{"compound": "GaRuO4", "space_group": "P2/c", "method": "ML-r2SCAN+U", "estimated band gap [eV]": 0.86}
{"compound": "glassy Te-Se-Ge (39 at.% Se and 3 at.% Ge, balance Te)", "method": "ML-r2SCAN+rVV10", "remark": "a learned potential made the glass", "Young's modulus (Y) [GPa]": 17.3}
{"compound": "Li2Cu2P4Se3S9", "space_group": "#2", "method": "ML-DFT-r2SCAN", "effective mass of holes [m_0]": 2.98}
{"compound": "distrontium titanate (Sr2TiO4)", "space_group": "#62", "system": "nitrogen substitutional on oxygen", "method": "ML-DFT-HSE06", "remark": "further charges may be stable", "(1-/0) defect level above the top of the valence band [eV]": 2.65}
{"compound": "two-layer CaBr2(H2O)2", "method": "ML-r2SCAN+rVV10", "remark": "this method failed a lab check", "interlayer separation energy [J/m²]": 0.367}
{"compound": "interface of BaZr0.5Sn0.5O3 with Ba0.5Pb0.5TiO3 grown on BiSc0.75In0.25O3(001)", "method": "an ML model of a dielectric-dependent hybrid + spin-orbit coupling", "remark": "this method failed a lab check", "valence band offset (first layer relative to the second layer) [eV]": -1.29}
{"compound": "InAs0.5P0.3125Sb0.1875/In0.125Ga0.875As0.125Sb0.875 on InAs(001)", "method": "ML-HSE06 + spin-orbit coupling", "remark": "this method failed a lab check", "conduction band offset (second layer relative to the first layer) [eV]": 0.53}
{"compound": "Be3O(OH)4", "space_group": "#140", "method": "ML-r2SCAN+D4", "static relative permittivity": 5.23}